Compound; Symmetry; System; Theory; Remark; Result
amorphous Si59Al22P11Na8 oxide; -; -; ML-r²SCAN+rVV10; a learned potential made the glass; material density 2.33 g/cm3
SrAuSn; Pnma; -; ML-r2SCAN meta-GGA; -; unscreened plasma frequency 3.53 eV
Ta4Si; C2; -; ML-r2SCAN meta-GGA; -; unscreened plasma frequency 1.94 eV
Sn–Te glass (8 at.% Sn and 92 at.% Te); -; -; ML-r²SCAN with HSE06's shift; "a learned potential made the glass; this method failed a lab check"; predicted band gap energy by the Tauc method 0.32 eV
SiC₂N₄(100)/SrTe(100) heterostructure; -; -; ML-r²SCAN+rVV10 with HSE06 band edges; -; valence-band edge of SiC₂N₄ above that of SrTe -1.98 eV
ML MoSe₂ with a Si₀.₇Sc₀.₃O₁.₃₅N₀.₃₄ overlayer; -; -; ML-r²SCAN with hybrid band edges; "a learned potential made the glass; this method failed a lab check"; conduction-edge offset (barrier for electrons) 2.10 eV
RbUBr5; C2/c; -; ML-r²SCAN+rVV10; -; predicted band gap 1.10 eV
AlN(101̄0) deposited on SrTe(100); -; -; ML-r²SCAN+rVV10; this method failed a lab check; work of separation (WoS) 0.79 J/m²
Zn0.8125Mg0.1875Te/GaAs0.5Sb0.5 on AlSb(110); -; -; ML-HSE06 with spin–orbit coupling; this method failed a lab check; conduction-band edge of GaAs₀.₅Sb₀.₅ above that of Zn₀.₈₁₂₅Mg₀.₁₈₇₅Te -1.25 eV
Pt2IrO6; Pnnm; -; ML-r2SCAN meta-GGA; -; unscreened plasma frequency 1.29 eV
CdAl₂SeS₃; P1, No. 1; -; ML-HSE06+D3; -; predicted band gap 3.69 eV
Fr₄Sr₂₁Y₃Tc₄; R3̄m, No. 166; -; ML-r2SCAN meta-GGA; -; ΔEf 0.10 eV atom⁻¹
CuMg₉O₁₀; C2/m, No. 12; -; ML-HSE06 hybrid DFT; -; optical dielectric constant 3.17
Fe(100)/ML MoTe₂ contact; -; -; ML-r²SCAN+rVV10 with HSE06 band edges; this method failed a lab check; n-type SBH 0.48 eV
Zr₆RuAs₂; P6̄2m, No. 189; -; ML-r2SCAN meta-GGA; -; ΔEf -0.80 eV atom⁻¹
AlZrTiHfOx glass (Al:Zr:Ti:Hf = 33:27:27:13); -; -; ML-r²SCAN+rVV10; a learned potential made the glass; E-modulus 141 GPa
Tl₂PbZrSe₄; C2/c, No. 15; -; ML-r²SCAN+rVV10; -; rigidity modulus 22.8 GPa
Au(110)/ML arsenene contact; -; -; ML-r²SCAN+rVV10; -; energy per unit area to separate the interface into unrelaxed slabs 1.00 J/m²
Cu host with In solute at T = 850 K; -; -; ML-r2SCAN meta-GGA; -; free energy of solute segregation to grain boundaries -0.54 eV
WTeO₆; P3, No. 143; neutral oxygen vacancy, μ_O at the O-rich limit; ML-r2SCAN meta-GGA; -; E_f 1.78 eV
Ga–Ge–Se glass (13 at.% Ga, 36 at.% Ge and 51 at.% Se); -; -; ML-r²SCAN+D3; a learned potential made the glass; per-atom formation energy -0.24 eV atom⁻¹
VNi₃(001) on top of HfO₂(010) [Pbca], coincidence cell 2; -; -; ML-r²SCAN+rVV10 with HSE06 band edges; this method failed a lab check; n-type SBH 1.56 eV
Ge–Si–As–Se glass (15 at.% Ge, 21 at.% Si, 11 at.% As and 53 at.% Se); -; -; ML-r²SCAN+D3; a learned potential made the glass; predicted electronic band gap ignoring tail states 1.84 eV
Ru host with Co solute at T = 500 K; -; -; ML-r2SCAN meta-GGA; -; free energy of solute segregation to grain boundaries -0.33 eV